These calculated values have been blurred a little, so none is exact.

Our approximate r2SCAN+rVV10 with HSE06 band edges estimate of the electron barrier for AuSn₄(001) on a RbBr(100) substrate (remark: this method failed a lab check: a barrier's change between two metals on one substrate) is 2.4 eV.
If you need the electron barrier for a CrSi/AlN(0001̄) Schottky junction (remark: this method failed its lab check), approximate r2SCAN with HSE06 band edges gives 3.0 eV.
At the approximate r2SCAN+rVV10 with HSE06 band edges level, the electron barrier for V₃Si(110) on an AgGaSe₂(110) substrate (remark: this method failed a lab check: a barrier's change between two metals on one substrate) is about 0.64 eV.
In this work, the electron barrier for Dy on InGaP2(001) (remark: this method failed a lab check: a barrier's change between two contacts on one III–V crystal; this method failed a lab check: a barrier's change between two nitrides or other such compounds on Si or Ge; 4f levels left out) at the approximate r2SCAN with HSE06 band edges level is about 0.22 eV.
The approximate r2SCAN+rVV10 with HSE06 band edges data give the electron barrier for Ccce AuSn4(010) on P213 FeSi(100) (remark: this method failed a lab check: a barrier's change between two metals on one substrate) as about 0.89 eV.
Within the approximate r2SCAN+rVV10 with HSE06 band edges approximation, the electron barrier for Zr(0001) on PbWO4(101) (scheelite structure) (remark: the interface didn't stay intact) takes the value about 0.88 eV.
Approximate r2SCAN with HSE06 band edges electron barrier for a ScB₁₂/AlP(110) Schottky junction (remark: this method failed its lab check): 0.51 eV.
Next is YGe(001) on a SrBi₂Ta₂O₉(100) substrate (remark: this method failed a lab check: a barrier's change between two metals on one substrate), where approximate r2SCAN+rVV10 with HSE06 band edges puts the electron barrier at 0.37 eV.
Within approximate r2SCAN with HSE06 band edges, the electron barrier for a ScCu/3C-SiC(100) Schottky junction (remark: this method failed its lab check) comes to about 0.6 eV.
Result for monolayer ZrNCl supported on Tl(101̄0) (remark: this method failed a lab check: a barrier's change between two contacts, against spectra), approximate r2SCAN+rVV10 with HSE06 band edges level, electron barrier: about 0.49 eV.
